Machine-learning estimates, not calculations

ML-estimated r²SCAN+rVV10 gives tetragonal V5Si3(101) on top of orthorhombic Sr2Si(100) (remark: this method failed a lab check: work of separation) a separation work of 1.77 J/m². ML-estimated r²SCAN+rVV10 predicts that bcc Ta(110) on top of α-Pt2Si(101) has a separation work of 4.06 J/m². ML-estimated r²SCAN+rVV10 gives cubic CdSe(110) on top of cubic Si(110) a separation work of 1.32 J/m². ML-estimated r²SCAN+rVV10 gives hexagonal Hf2S(10-10) on top of hexagonal PbI2(0001) [4H polytype] (remark: this method failed a lab check: work of separation) a separation work of 0.76 J/m². ML-estimated r²SCAN+rVV10 gives tetragonal Ta5Si3(101) on top of monoclinic Pt3Si(11-1) a separation work of 4.54 J/m². ML-estimated r²SCAN+rVV10 gives I4/mcm V5Si3(100) on I-42m V3S(100) a separation work of 5.17 J/m². ML-estimated r²SCAN+rVV10 gives cubic Ti2C(100) on top of tetragonal SrS2(001) (remark: this method failed a lab check: work of separation) a separation work of 3.38 J/m². ML-estimated r²SCAN+rVV10 gives rhombohedral BaTiO3(11-20) on top of cubic ZrOS(110) a separation work of 1.5 J/m². ML-estimated r²SCAN+rVV10 predicts that C15 YRh2(110) on top of NaTl-type LiGa(110) has a separation work of 2.75 J/m². ML-estimated r²SCAN+rVV10 gives cubic MgPd(100) on top of monoclinic HfZrO4(001) [ferroelectric hafnia (100)] (remark: this method failed a lab check: work of separation) a separation work of 1.54 J/m². ML-estimated r²SCAN+rVV10 predicts that cubic ZrRh3(110) on top of sillenite Bi12SiO20(110) (remark: this method failed a lab check: work of separation) has a separation work of 2.41 J/m². ML-estimated r²SCAN+rVV10 predicts that MoSi2-type TaNi2(110) on top of cubic Cu3Au(111) has a separation work of 3.98 J/m².